Predictions of a model fitted to DFT for materials that may not exist (not first-principles results):

We ran ML-r²SCAN on Sc3Ni4P4 in Immm and found that its ratio of absorption cross-section to particle volume for a small sphere suspended in water at wavelengths of 400 to 700 nm is 13.2 μm²/μm³.